{"compound": "Tl2Lu3Cs3F14", "space_group": "I4/m", "method": "ML-DFT-r2SCAN", "electron effective mass [mₑ]": 1.30}
{"compound": "ordered Mg0.25Hg0.75In2Te4", "space_group": "Immm", "method": "ML-DD-RSH-CAM with spin-orbit coupling", "predicted bandgap [eV]": 0.44}
{"compound": "amorphous Si62Zr38 oxynitride with 54% N", "method": "ML-r2SCAN+rVV10", "remark": "a learned potential made the glass", "modulus of elasticity in tension [GPa]": 148}
{"compound": "Ge (001)/MoSi2 interface", "method": "ML-r2SCAN with HSE06 band edges", "remark": "this method failed a lab check", "n-SBH [eV]": 0.64}